Surrogate-model predictions

We ran ML-estimated HSE06 on the (O_{i} + Si_{Ga}) complex in InGaZnO4 (indium gallium zinc oxide) in P2/m (an ordered alloy) (remark: shallow levels aren't counted) and found that its (+/-) defect level below the bottom of the conduction band is 0.58 eV.
When the (Ge_{Al} + As_{Al}) complex in wurtzite AlN is calculated with ML-predicted HSE06, the E_bind for (As_{Al}–Ge_{Al})′ formed from As_{Al}^× + Ge_{Al}′ (energy cost of separating the pair) is 0.93 eV.
When the (Na_{i} + Fe_{i}) complex in HfO2 (hafnium oxide) in Pca2_1 is calculated with ML-estimated HSE06 (remark: shallow levels aren't counted), the (5+/4+) defect level above the top of the valence band is 0.86 eV.
We ran ML-estimated HSE06 on the (H_{i} + Bi_{C}) complex in 4H-SiC (remark: shallow levels aren't counted) and found that its (2+/0) defect level above the top of the valence band is 1.27 eV.